# Estimates from a network trained on simulations (not calculations)

compound	symmetry	system	theory	remark	result
amorphous SiO2/HfO2 interface modified by an oxide layer of 75 at.% Be and 25 at.% Tl on a cation basis	-	-	ML-DFT (r2SCAN)	a learned potential made the glass; this method failed a lab check; the HfO2 is largely crystalline	gate threshold voltage shift -0.296 V
β-Al0.25In0.25Ga1.5O3/β-AlGaO3 on β-Al0.5In0.5GaO3(010)	-	-	an ML model of a dielectric-dependent hybrid with spin–orbit coupling	this method failed a lab check	valence band lineup (β-Al0.25In0.25Ga1.5O3 measured from β-AlGaO3) 0.01 eV
double-layer CrS	-	-	ML-r2SCAN+rVV10	this method failed a lab check	separation work 0.407 J/m2
Sr8CaHgSe2S8	Cmcm	-	ML-r2SCAN+rVV10	-	average electron effective mass 0.44 m0
trigonal Mg2Ba2Ta2S9	P-3c1, #165	-	ML-DFT (r2SCAN)	-	r2SCAN electronic dielectric constant 6.64
tetragonal Mg3InCu8Pt4	P4/mmm, #123	-	ML-DFT (r2SCAN)	-	plasma frequency ω_p 5.82 eV
TbRhO3	Pnma	(201) surface	ML-DFT (r2SCAN)	-	surface energy 1.95 J/m2
amorphous As28Ga8Te48S16	-	-	ML-hybrid DFT (HSE06)	a learned potential made the glass	estimated gap without tail states 1.47 eV
orthorhombic TiAs2	Cmmm, #65	(111)-oriented surface	ML-DFT (r2SCAN)	-	surface energy 0.86 J/m2
PdZn/GaN(10-10)	-	-	ML-r2SCAN with HSE06 band edges	this method failed a lab check	electron injection barrier 1.39 eV
CoGa/Ge(001)	-	-	ML-r2SCAN with HSE06 band edges	this method failed a lab check	electron injection barrier 0.57 eV
Cs6SnGe2Te3Se6	P2/c	-	ML-DFT (r2SCAN)	-	average electron effective mass 1.36 m0
trigonal Na3ZnMoH3O7	P3, #143	diffusion of interstitial oxygen, path: the easiest	ML-HSE06 on a learned potential's paths	-	migration barrier 0.80 eV
trigonal NaSi3As3	P3m1, #156	-	ML-r2SCAN+rVV10	-	G-modulus 21.8 GPa
rhombohedral Bi2Se2S	R3m, #160	bismuth-site lead	ML-hybrid DFT (HSE06)	further charges may be stable	transition level ε(1−/0) measured from the VBM 0.03 eV
SrVO3 on AlGaN2(000-1)	-	-	ML-r2SCAN with HSE06 band edges	this method failed a lab check	electron injection barrier 3.41 eV